Estimates from a network trained on simulations for possibly hypothetical materials.

compound; space group; method; result
tetragonal PtS (110) on top of orthorhombic ScAlN2 (100) [wurtzite (11-20)]; -; ML-r2SCAN+rVV10; dipole-induced potential shift at the interface 1.63 eV
Y2BiSbO8; Cmmm; ML-r²SCAN; estimated derivative of the band gap with respect to ln V -6.48 eV
Ti6Nb9S11; R3m; ML-r²SCAN; absorption cross section per particle volume (C_abs/V) for a small sphere immersed in water, 400 to 700 nm 14.3 μm²/μm³
YMoMnSi2; I-4m2, no. 119; ML-r²SCAN; absorption cross section per particle volume (C_abs/V) for a small sphere immersed in water, 400 to 700 nm 13.2 μm²/μm³